## La3YO6 (Cm), (010) surface, from the bulk band edges
ML-r2SCAN+U results
VBM depth below vacuum: 4.48 eV

## InNbO4 (P2/c), (010) surface, from the bulk band edges
ML-HSE06 results
VBM depth below vacuum: 7.96 eV

## MnO$_6$TeZn (P$\bar{3}$1c), (10$\bar{1}$2) surface, from the bulk band edges
ML-r2SCAN+U results
VBM depth below vacuum: 8.05 eV

## Sc2CrN4 (Pnma), (101) surface, from the bulk band edges
ML-r2SCAN results
VBM depth below vacuum: 5.17 eV

## CdN$_4$Ta$_2$ (Cmcm), (100) surface, from the bulk band edges
ML-HSE06 results
VBM depth below vacuum: 5.80 eV

## Ba2Fe3O3Se2 (Pbam), (110) surface, from the bulk band edges
ML-r2SCAN results
VBM depth below vacuum: 3.47 eV

## SrMn2O4 (Pbcm), (010) surface, from the bulk band edges
ML-r2SCAN+U results
VBM depth below vacuum: 5.13 eV

## Er$_2$O$_2$Se (P$\bar{3}$m1), (01$\bar{1}$1) surface, from the bulk band edges
ML-r2SCAN results
remark: 4f levels left out
VBM depth below vacuum: 5.19 eV

## Bi$_2$CaO$_4$ (C2/m), (20$\bar{1}$) surface, from the bulk band edges
ML-r2SCAN+rVV10 results
VBM depth below vacuum: 5.23 eV

## Na3GaO3 (P21/c), (110) surface, from the bulk band edges
ML-HSE06 results
VBM depth below vacuum: 5.35 eV

## AsGaO$_4$ (P2/c), (011) surface, from the bulk band edges
ML-HSE06 results
VBM depth below vacuum: 9.65 eV

## Sr2P3Cl (C2/c), (11-1) surface, from the bulk band edges
ML-HSE06 results
VBM depth below vacuum: 4.16 eV

## Sc(HCO2)3 (R-3c), (10-14) surface, from the bulk band edges
ML-r2SCAN results
VBM depth below vacuum: 7.42 eV

## RhS$_4$ScSr (P2$_1$/m), (10$\bar{1}$) surface, from the bulk band edges
ML-r2SCAN results
VBM depth below vacuum: 4.62 eV

## Al$_4$P$_2$SiTe (P2$_1$/c), (10$\bar{1}$) surface, from the bulk band edges
ML-HSE06 results
VBM depth below vacuum: 5.41 eV

## O$_4$Sb$_2$Zn (P4$_2$/mbc), (110) surface, from the bulk band edges
ML-r2SCAN+U results
VBM depth below vacuum: 6.91 eV

## In$_2$Mo$_3$N$_8$ (I$\bar{4}$m2), (001) surface, from the bulk band edges
ML-HSE06 results
VBM depth below vacuum: 6.23 eV

## B$_2$Br$_2$CuH$_4$Sb$_4$ (C2/m), (001) surface, from the bulk band edges
ML-HSE06 results
VBM depth below vacuum: 5.89 eV

## Cu$_3$O$_8$Tl$_3$V (P2$_1$/m), (10$\bar{1}$) surface, from the bulk band edges
ML-r2SCAN+U results
VBM depth below vacuum: 5.27 eV

## Ca$_{12}$O$_{32}$RhV$_7$ (P1), (10$\bar{1}$) surface, from the bulk band edges
ML-HSE06 results
VBM depth below vacuum: 6.32 eV

## ScTe$_2$Tl (R$\bar{3}$m), (10$\bar{1}$4) surface, from the bulk band edges
ML-HSE06 results
VBM depth below vacuum: 4.01 eV

## As$_2$CaSn (I$\bar{4}$2d), (110) surface, from the bulk band edges
ML-HSE06 results
VBM depth below vacuum: 4.53 eV

## In$_2$P$_4$Sr$_3$ (C2/c), (11$\bar{1}$) surface, from the bulk band edges
ML-HSE06 results
VBM depth below vacuum: 3.81 eV

## BaI$_4$Li$_2$ (I$\bar{4}$2d), (110) surface, from the bulk band edges
ML-HSE06 results
VBM depth below vacuum: 7.12 eV